# Machine-learning estimates (not first-principles results)

Crystal & Space group & Method & Resistivity times mean free path along best axis [×10⁻¹⁶ Ω m²] \\
\hline
CuRuO4 & I41/a & ML-r2SCAN+U+rVV10 & 25.5 \\
Ni3Pd5Te & No. 12 & ML-r2SCAN meta-GGA & 14.0 \\
Ca4Pd2CuC5 & No. 2 & ML-r2SCAN meta-GGA & 21.6 \\
Ba3Mg14Al8 & No. 123 & ML-r2SCAN meta-GGA & 22.0 \\
Al13Mo3 & No. 38 & ML-r2SCAN meta-GGA & 24.6 \\
Y5Al5Cu12Sb2 & No. 107 & ML-r2SCAN meta-GGA & 17.8 \\
FeRhPt & Cmcm & ML-r2SCAN meta-GGA & 9.4 \\
ScNiRhAu & No. 47 & ML-r2SCAN meta-GGA & 11.6 \\